Rough figures, taken from calculations and perturbed at random

Compound; Space group; Case; Method; Remark; Result
c-Si; -; Au–C complex (Au_{Si}–C_{Si}); approximate HSE06; -; pair binding energy for Au_{Si}′ + C_{Si}^× ⇌ (Au_{Si}-C_{Si})′ (energy cost of separating the pair) 0.45 eV
m-ZrO2; -; Ta–vacancy complex (Ta_{Zr}–V_{O}); approximate HSE06; -; pair binding energy for Fermi level at the host's own trapped hole's level (energy cost of separating the pair) -0.3 eV
monoclinic HfO2; P2_1/c; Ta–N complex (Ta_{Hf}–N_{i}); approximate HSE06; "Ta_Hf–N_i can rearrange into a lower defect; N_i can rearrange into a lower defect"; pair binding energy for Ta_{Hf}^• + N_{i}^••• ⇌ (Ta_{Hf}-N_{i})^•••• (energy cost of separating the pair) -0.02 eV
4H-SiC; P63mc; Mg on Si's site next to Si on C's site; approximate HSE06; -; pair binding energy for Mg_{Si}′′ + Si_{C}^× ⇌ (Mg_{Si}-Si_{C})′′ (energy cost of separating the pair) -0.92 eV
α-quartz SiO2; -; C–P complex (C_{O}–P_{Si}); approximate HSE06; -; pair binding energy for C_{O}^× + P_{Si}^• ⇌ (C_{O}-P_{Si})^• (energy cost of separating the pair) 0.18 eV